# Output of a DFT surrogate for possibly hypothetical materials (not first-principles results)

ML-r²SCAN+rVV10 gives K2Hg3Ge2S8 [P21] a mean electron effective mass of 0.4 m_e.

ML-r²SCAN, without spin-orbit coupling, over all directions predicts that CsKNa2Ag2Sb2S8 [Pmc21] has a mean electron effective mass of 0.6 m_e.

ML-r²SCAN gives Li2ZnS2 [P3m1] a mean electron effective mass of 0.3 m_e.

ML-r²SCAN gives Na15Sc3In2Rh10O30 [C2] a mean electron effective mass of 2.4 m_e.

ML-r²SCAN+rVV10 gives CsBa2I5 [P21/c] a mean electron effective mass of 1.1 m_e.

ML-r²SCAN+rVV10 predicts that AgMg2GaSe4 [Pmn21] has a mean electron effective mass of 0.19 m_e.

ML-r²SCAN+rVV10 predicts that Mg8ZnHg3Te12 [Pnnm] has a mean electron effective mass of 0.21 m_e.

ML-r²SCAN+rVV10 gives C18H8Al2N4S4 [P-1] a mean electron effective mass of 4 m_e.

ML-r²SCAN predicts that Na5HF4 [R-3m] has a mean electron effective mass of 0.8 m_e.

ML-r²SCAN predicts that NaBr·H2O [Cmcm] has a mean electron effective mass of 0.4 m_e.

ML-r²SCAN+rVV10 predicts that Sc6Sn2PbS12 [Cm] has a mean electron effective mass of 1.0 m_e.

ML-r²SCAN gives Cs3PtH5 [P4/mbm] a mean electron effective mass of 0.9 m_e.

ML-r²SCAN gives RbAcHfO4 [P21/m] a mean electron effective mass of 0.5 m_e.

ML-r²SCAN+rVV10 gives Ag2HgGeS4 [P31m] a mean electron effective mass of 0.13 m_e.

ML-r²SCAN+rVV10 gives RbZnPuTe3 [Cmcm] a mean electron effective mass of 7 m_e.

ML-r²SCAN+rVV10 predicts that PoO(SeO3) [Pmc21] has a mean electron effective mass of 0.8 m_e.